Surrogate-model predictions

rhombohedral NaInSe$_2$(01$\bar{1}$2) with an orthorhombic V$_2$MoO$_8$(010) overlayer by ML-predicted r2SCAN+rVV10 → work of separation 0.22 J/m²
P63/mmc Re(10-11) on I4/mmm Bi2O2Se(112) by ML-predicted r2SCAN+rVV10 (remark: this method failed a lab check: work of separation) → work of separation 2.25 J/m²
SnSe(010) (Cmcm) with a cubic AcH$_2$(111) overlayer by ML-predicted r2SCAN+rVV10 (remark: this method failed a lab check: work of separation) → work of separation 0.83 J/m²
cubic LaRu$_2$(100) with a rutile IrO$_2$(100) overlayer by ML-predicted r2SCAN+rVV10 → work of separation 4.42 J/m²
cubic Sc$_3$InN(110) with a hexagonal Pt$_2$Ge(10$\bar{1}$1) overlayer by ML-predicted r2SCAN+rVV10 → work of separation 3.77 J/m²
Pm-3m BaNbO3(100) on F-43m InP(100) by ML-predicted r2SCAN+rVV10 (remark: this method failed a lab check: work of separation) → work of separation 1.61 J/m²
Pm-3m SrTl(100) on Pnma SrHfO3(010) by ML-predicted r2SCAN+rVV10 (remark: this method failed a lab check: work of separation) → work of separation 1.84 J/m²
orthorhombic Ba$_2$ZnSb$_2$(110) with a tetragonal BaO$_2$(110) overlayer by ML-predicted r2SCAN+rVV10 → work of separation 0.51 J/m²
trigonal SrZn$_2$As$_2$(10$\bar{1}$1) with a tetragonal BaNb$_7$O$_9$(001) overlayer by ML-predicted r2SCAN+rVV10 (remark: this method failed a lab check: work of separation) → work of separation 1.01 J/m²
tetragonal Ti$_5$Te$_4$(100) with a tetragonal Pd$_4$Se(100) overlayer by ML-predicted r2SCAN+rVV10 → work of separation 2.15 J/m²
scheelite-type HfGeO$_4$(001) with a cubic CdTe(100) overlayer by ML-predicted r2SCAN+rVV10 → work of separation 0.41 J/m²
orthorhombic SrH$_2$(100) with an orthorhombic Co$_2$Si(001) overlayer by ML-predicted r2SCAN+rVV10 (remark: this method failed a lab check: work of separation) → work of separation 1.59 J/m²
monoclinic SrBi$_2$O$_4$(100) with a cubic Si(110) overlayer by ML-predicted r2SCAN+rVV10 → work of separation 0.37 J/m²
TiO$_2$(101) (P4$_2$/mnm) with a cubic ZrB$_{12}$(111) overlayer by ML-predicted r2SCAN+rVV10 (remark: this method failed a lab check: work of separation) → work of separation 2.49 J/m²
tetragonal SnO$_2$(101) with a cubic Rb$_2$O(111) overlayer by ML-predicted r2SCAN+rVV10 → work of separation 0.8 J/m²
TaN(10$\bar{1}$0) (tungsten carbide structure) covered by Fe(110) by ML-predicted r2SCAN+rVV10 (remark: this method has passed no lab check, and failed one on pairs that react) → work of separation 3.08 J/m²
R-3c LaCuO3(10-14) on Pm-3m PrHg(110) by ML-predicted r2SCAN+rVV10 → work of separation 4.51 J/m²
fcc Rh(111) with a cubic NiAl(111) overlayer by ML-predicted r2SCAN+rVV10 → work of separation 4.36 J/m²
tetragonal Ta$_2$Ni(211) with a cubic YZn(100) overlayer by ML-predicted r2SCAN+rVV10 → work of separation 3.65 J/m²
tetragonal CuInSe$_2$(101) with a cubic YPd$_3$(100) overlayer by ML-predicted r2SCAN+rVV10 (remark: this method failed a lab check: work of separation) → work of separation 1.96 J/m²
orthorhombic Al$_2$TiO$_5$(010) with a monoclinic NbTe$_2$(20$\bar{1}$) overlayer by ML-predicted r2SCAN+rVV10 (remark: this method failed a lab check: work of separation) → work of separation 0.37 J/m²
hexagonal Pm(0001) with a cubic Yb(100) overlayer by ML-predicted r2SCAN+rVV10 → work of separation 1.72 J/m²
cubic PbTiO$_3$(100) with a hexagonal Ni$_3$N(10$\bar{1}$1) overlayer by ML-predicted r2SCAN+rVV10 (remark: this method failed a lab check: work of separation) → work of separation 2.34 J/m²
hexagonal PtSb(10$\bar{1}$0) with a trigonal Ni$_2$In$_3$(0001) overlayer by ML-predicted r2SCAN+rVV10 → work of separation 1.58 J/m²
hexagonal Be(0001) with a hexagonal MnAs(10$\bar{1}$0) overlayer by ML-predicted r2SCAN+rVV10 → work of separation 1.83 J/m²
rock-salt LiF(100) with an oP$_{10}$-CrB$_4$(101) overlayer by ML-predicted r2SCAN+rVV10 (remark: this method failed a lab check: work of separation) → work of separation 0.54 J/m²
I4/m Zr5Te4(110) on Cmcm HfGe2(010) by ML-predicted r2SCAN+rVV10 → work of separation 1.68 J/m²
Pm-3m Ni3Si(110) on P-4m2 InGaP2(112) [zincblende (110)] by ML-predicted r2SCAN+rVV10 (remark: this method failed a lab check: work of separation) → work of separation 2.94 J/m²
rhombohedral KLaO$_2$(0001) with a wurtz-stannite Cu$_2$MgSiS$_4$(010) overlayer by ML-predicted r2SCAN+rVV10 → work of separation 0.3 J/m²
I4/mcm Ba3TiS5(001) on F-43m InP(100) by ML-predicted r2SCAN+rVV10 → work of separation 1.28 J/m²
cubic YH$_2$(111) with a monoclinic Hf$_2$Te(001) overlayer by ML-predicted r2SCAN+rVV10 → work of separation 1.17 J/m²
C2221 Y3TaO7(100) on Im-3 IrAs3(110) by ML-predicted r2SCAN+rVV10 → work of separation 0.96 J/m²